ZnAgIr2Pd6Rh2 [I-4m2]
functional: ML-r2SCAN
optical dielectric constant (real part, 633 nm): -20.3

HfV4S8 [P63/mmc]
functional: ML-r2SCAN
optical dielectric constant (real part, 633 nm): 7.6

Sr3Pd6In2 [Im-3m]
functional: ML-r2SCAN
optical dielectric constant (real part, 633 nm): -3.8

Sr2Ni3CuSn4 [P-4m2]
functional: ML-r2SCAN
optical dielectric constant (real part, 633 nm): -5.9

Zn7Ga4Mn [P-3m1]
functional: ML-r2SCAN
optical dielectric constant (real part, 633 nm): -25.3

Mg5Ta [P-62m]
functional: ML-r2SCAN
optical dielectric constant (real part, 633 nm): -10.5

SiTe5 [Cmmm]
functional: ML-r²SCAN+rVV10
optical dielectric constant (real part, 633 nm): -4.1

La3GaC [Pm-3m]
functional: ML-r2SCAN
optical dielectric constant (real part, 633 nm): 0.9

HfCo2Si3 [Pmc21]
functional: ML-r2SCAN
optical dielectric constant (real part, 633 nm): 10.1

PdCr3S6 [P-1]
functional: ML-r2SCAN
optical dielectric constant (real part, 633 nm): 7.7

Rh2TiSn [I4/mmm]
functional: ML-r2SCAN
optical dielectric constant (real part, 633 nm): 16.4

Mg5Ag3 [I4/mcm]
functional: ML-r2SCAN
optical dielectric constant (real part, 633 nm): -27.4

Gd3V2RuO6 [P3121]
functional: ML-r2SCAN
optical dielectric constant (real part, 633 nm): 5.3

MgPdBi2 [I4/mmm]
functional: ML-r²SCAN+rVV10
optical dielectric constant (real part, 633 nm): -12.5

Hf2RhIn [Cmcm]
functional: ML-r2SCAN
optical dielectric constant (real part, 633 nm): 2.2

HfPd7Ga2 [I4/mmm]
functional: ML-r2SCAN
optical dielectric constant (real part, 633 nm): 7.2

Y6V2Si3NiPd9 [P2/m]
functional: ML-r2SCAN
optical dielectric constant (real part, 633 nm): -0.6

Mn2B [Pnma]
functional: ML-r2SCAN
optical dielectric constant (real part, 633 nm): 4.3

Sr2LaY [P4mm]
functional: ML-r2SCAN
optical dielectric constant (real part, 633 nm): -7.3

Y4CuPd3Au3 [P-3m1]
functional: ML-r2SCAN
optical dielectric constant (real part, 633 nm): -5.7

Sr3Pd2Sb4 [C2/m]
functional: ML-r2SCAN
optical dielectric constant (real part, 633 nm): 4.8

Nb12In3Si [Pmmm]
functional: ML-r2SCAN
optical dielectric constant (real part, 633 nm): -0.7

ReVIn2 [I4/mmm]
functional: ML-r2SCAN
optical dielectric constant (real part, 633 nm): 9.0

Y2LaAl [P4mm]
functional: ML-r2SCAN
optical dielectric constant (real part, 633 nm): -2.9

TiNb4Cu2Si2Ni [C2]
functional: ML-r2SCAN
optical dielectric constant (real part, 633 nm): 1.9

Dy5V2P2S [Imm2]
functional: ML-r2SCAN
optical dielectric constant (real part, 633 nm): 4.8

SrLa5Sb6 [C2/m]
functional: ML-r²SCAN+rVV10
optical dielectric constant (real part, 633 nm): 5.9

CaPdAg3 [P21/m]
functional: ML-r2SCAN
optical dielectric constant (real part, 633 nm): -9.7

Ta2CTe2 [P-3m1]
functional: ML-r²SCAN+rVV10
optical dielectric constant (real part, 633 nm): 5.6

In3Cu2Pd2Au [P63/mmc]
functional: ML-r2SCAN
optical dielectric constant (real part, 633 nm): -11.2

Hf3Sc4Mn3Pd18O6 [P-4m2]
functional: ML-r2SCAN
optical dielectric constant (real part, 633 nm): 5.9

Sc5Cu4Au [P4/mmm]
functional: ML-r2SCAN
optical dielectric constant (real part, 633 nm): -2.8